1. sodium lithium tantalum oxide NaLi$_2$TaO$_4$ (C2/c), tantalum vacancy: ML-DFT-HSE06 (remark: further charges may be stable) charge-state transition level (0/−) referenced to the VBM 2.20 eV
2. defect-spinel Al$_2$S$_3$, lanthanum substituting for aluminum: ML-DD-RSH-CAM (remark: further charges may be stable) charge-state transition level (0/−) referenced to the VBM 3.01 eV
3. PtSi$_3$As$_2$ (P1), carbon substituting for arsenic: ML-r2SCAN with HSE06 band edges (remark: further charges may be stable) charge-state transition level (0/−) referenced to the VBM 0.00 eV
4. strontium tin sulfide SrSn$_3$S$_4$ (Pm), lithium substituting for strontium: ML-r2SCAN+rVV10 with HSE06 band edges (remark: further charges may be stable) charge-state transition level (0/−) referenced to the VBM 0.00 eV
5. Ga$_2$NP (R3m), phosphorus vacancy: ML-r2SCAN with HSE06 band edges (remark: further charges may be stable) charge-state transition level (0/−) referenced to the VBM 1.13 eV
6. calcium gallium oxide CaGa$_2$O$_4$ (Pna2$_1$), cobalt substituting for calcium: ML-DD-RSH-CAM (remark: further charges may be stable) charge-state transition level (0/−) referenced to the VBM 6.15 eV
7. KNaTlBi (P4/nmm), K vacancy: ML-r2SCAN with HSE06 band edges (remark: further charges may be stable) charge-state transition level (0/−) referenced to the VBM 0.02 eV
8. BaMgAsF (P4/nmm), cobalt substituting for magnesium: ML-r2SCAN with HSE06 band edges (remark: further charges may be stable) charge-state transition level (0/−) referenced to the VBM 1.39 eV
9. rubidium palladium sulfide Rb$_2$Pd$_3$S$_4$ (Fddd), rubidium vacancy: ML-DFT-HSE06 (remark: further charges may be stable) charge-state transition level (0/−) referenced to the VBM 0.23 eV
10. HoTaO4 (C2/c), Mn on Ta's site: ML-r2SCAN with HSE06 band edges (remark: further charges may be stable; 4f levels left out) charge-state transition level (0/−) referenced to the VBM 1.74 eV
11. CsPaGeO$_5$ (C2/c), niobium substituting for protactinium: ML-r2SCAN with HSE06 band edges (remark: further charges may be stable) charge-state transition level (0/−) referenced to the VBM 4.33 eV
12. Cu$_2$SiS$_3$ (Cmc2$_1$), nitrogen substituting for sulfur: ML-r2SCAN with HSE06 band edges (remark: further charges may be stable) charge-state transition level (0/−) referenced to the VBM 0.26 eV